Estimated by a model fitted to DFT

Q: What does estimated r2SCAN+rVV10 give for cubic CeO2(110) covered by rock-salt InTe(110) (remark: this method failed a lab check: work of separation)?
A: The work of separation is 0.7 J/m2.

Q: What does estimated r2SCAN+rVV10 give for hexagonal CdS(10-10) covered by cubic YbHg(100) (remark: this method failed a lab check: work of separation)?
A: The work of separation is 1.6 J/m2.

Q: What does estimated r2SCAN+rVV10 give for Fm-3m Ag(110) on Fm-3m Co2FeGa(111)?
A: The work of separation is 2.9 J/m2.

Task: estimate the estimated r2SCAN+rVV10 result for tetragonal BaSrTi2O6(100) [perovskite (110)] covered by α-B6O(01-12).
Answer: work of separation 2.2 J/m2

Task: estimate the estimated r2SCAN+rVV10 result for hexagonal NiAs(10-10) covered by hexagonal TiB2(10-12).
Answer: work of separation 2.6 J/m2

Task: estimate the estimated r2SCAN+rVV10 result for hexagonal NbAu2(10-10) covered by rock-salt TbAs(100).
Answer: work of separation 2.6 J/m2

Task: estimate the estimated r2SCAN+rVV10 result for tetragonal Mo5Si3(110) covered by TaN(10-10) (P-6m2).
Answer: work of separation 2.6 J/m2

Q: What does estimated r2SCAN+rVV10 give for chalcopyrite AgAlTe2(103) covered by cubic Fe(110) (remark: this method failed a lab check: work of separation)?
A: The work of separation is 2 J/m2.

Task: estimate the estimated r2SCAN+rVV10 result for hexagonal Na3P(0001) covered by fcc Al(111) (remark: this method failed a lab check: work of separation).
Answer: work of separation 0.7 J/m2

Q: What does estimated r2SCAN+rVV10 give for monoclinic Li3TaO4(001) covered by fcc Al(100) (remark: this method failed a lab check: work of separation)?
A: The work of separation is 0.7 J/m2.

Task: estimate the estimated r2SCAN+rVV10 result for orthorhombic HfSi2(001) covered by cubic CoAl(100).
Answer: work of separation 5.6 J/m2

Task: estimate the estimated r2SCAN+rVV10 result for monoclinic ScAl3N4(010) [wurtzite (11-20)] covered by rhombohedral B13C2(0001) (remark: this method failed a lab check: work of separation).
Answer: work of separation 3.5 J/m2

Q: What does estimated r2SCAN+rVV10 give for cubic ZrC(100) covered by C49 ZrSi2(021)?
A: The work of separation is 2.2 J/m2.

Q: What does estimated r2SCAN+rVV10 give for β-Ta2N(11-2-1) covered by rock-salt HoAs(100)?
A: The work of separation is 2.2 J/m2.

Q: What does estimated r2SCAN+rVV10 give for P6222 NbGe2(0001) on R-3m RbSmS2(0001) (remark: this method failed a lab check: work of separation)?
A: The work of separation is 0.3 J/m2.

Task: estimate the estimated r2SCAN+rVV10 result for 413 MAX phase AlTi4N3(0001) covered by cubic MgPd(110).
Answer: work of separation 3.6 J/m2

Q: What does estimated r2SCAN+rVV10 give for B2 TiRe(111) covered by rutile RuO2(110)?
A: The work of separation is 4.8 J/m2.

Task: estimate the estimated r2SCAN+rVV10 result for hexagonal WN(0001) covered by cubic YB12(110).
Answer: work of separation 5.6 J/m2

Task: estimate the estimated r2SCAN+rVV10 result for rhombohedral Al4C3(0001) covered by cubic VH2(111) (remark: this method failed a lab check: work of separation).
Answer: work of separation 0.9 J/m2

Q: What does estimated r2SCAN+rVV10 give for TiSi2(001) (Fddd) covered by orthorhombic Pd3S(001)?
A: The work of separation is 3.2 J/m2.

Task: estimate the estimated r2SCAN+rVV10 result for scheelite-type CaZnF4(112) covered by ferroelectric orthorhombic ZrO2(110).
Answer: work of separation 1.4 J/m2

Task: estimate the estimated r2SCAN+rVV10 result for tetragonal InGaAs2(100) [zincblende (110)] covered by orthorhombic LaYO3(100).
Answer: work of separation 1.4 J/m2

Task: estimate the estimated r2SCAN+rVV10 result for CsCl-type TbZn(100) covered by tetragonal Ti3Ge(110).
Answer: work of separation 3.2 J/m2

Q: What does estimated r2SCAN+rVV10 give for tetragonal ZnGeP2(101) covered by orthorhombic Sr3Sn2O7(100)?
A: The work of separation is 0.8 J/m2.